Rough figures, taken from calculations and perturbed at random

hexagonal lanthanum sesquioxide, zirconium-hafnium pair (Zr_La–Hf_La) / approximate HSE06 (remark: a level of Hf_La–Zr_La(-1) may be missing) / ε(-2/-1) − E_v 5.4 eV
corundum (aluminum(III) oxide), silicon-carbon pair (Si_Al–C_Al) / approximate HSE06 / ε(+2/+3) − E_v 0.01 eV
HfO2 (Pca21), W on Hf's site / approximate HSE06 (remark: some electrons of W_Hf(-4) may be the host's own) / ε(-4/-3) − E_v 5.76 eV
α-quartz silicon(IV) oxide, magnesium-arsenic pair (Mg_Si–As_Si) / approximate HSE06 (remark: the host may rearrange around As_Si–Mg_Si(+2); the host may rearrange around As_Si–Mg_Si(+1)) / ε(+1/+2) − E_v 0.73 eV
wurtzite beryllium monoxide, oxygen–beryllium divacancy (V_O–V_Be) / approximate HSE06 / ε(-1/0) − E_v 5.58 eV
monoclinic gallium sesquioxide, lithium-calcium pair (Li_Ga–Ca_Ga) / approximate HSE06 (remark: the host may rearrange around Ca_Ga–Li_Ga(+1)) / ε(0/+1) − E_v 0.31 eV
ordered Hf₀.₅Zr₀.₅O₂ (Pc, monoclinic), tungsten-nitrogen pair (W_Hf–N_O), compositionally ordered alloy / approximate HSE06 (remark: a level of N_O–W_Hf may be missing) / ε(0/+1) − E_v 3.49 eV
cubic Y2O3 (Ia-3), N on O's site next to a vacancy of O / approximate HSE06 / ε(-1/0) − E_v 4.57 eV
baddeleyite (zirconium(IV) oxide), vacancy-nitrogen pair (V_O–N_O) / approximate HSE06 (remark: the host may rearrange around N_O–v_O(+7); N_O–v_O(+7) may not be converged; N_O–v_O(+6) may not be converged) / ε(+6/+7) − E_v -0.21 eV
wurtzite gallium mononitride (P6₃mc, hexagonal), phosphorus-iron pair (P_N–Fe_Ga) / approximate HSE06 / ε(0/+1) − E_v 1.32 eV
cuprite red copper oxide, hydrogen-chlorine pair (Hᵢ–Cl_O) / approximate HSE06 / ε(0/+1) − E_v 0.2 eV
zinc blende carborundum, vacancy-phosphorus pair (V_Si–P_Si) / approximate HSE06 (remark: P_Si–v_Si(+1) can rearrange into a lower defect; P_Si–v_Si can rearrange into a lower defect) / ε(0/+1) − E_v 1.02 eV
diamond (carbon), phosphorus-aluminum pair (P_C–Al_C) / approximate HSE06 / ε(0/+1) − E_v 0.07 eV
wurtzite aluminium nitride (P6₃mc, hexagonal), vacancy-carbon pair (V_N–C_N) / approximate HSE06 / ε(-2/-1) − E_v 5.61 eV
rhombohedral LaAlO3 (R-3c), vacancy of La next to interstitial H / approximate HSE06 (remark: the host may rearrange around v_La–H_i(+1); the host may rearrange around v_La–H_i(0)) / ε(0/+1) − E_v 0.28 eV
2H-tungsten(IV) sulfide, vacancy-tantalum pair (V_W–Ta_W) / approximate HSE06 / ε(-2/-1) − E_v 0.38 eV
c-diindium trioxide, vacancy-silicon pair (V_In–Si_In) / approximate HSE06 (remark: the host may rearrange around Si_In–v_In(+1)) / ε(-2/+1) − E_v 1.73 eV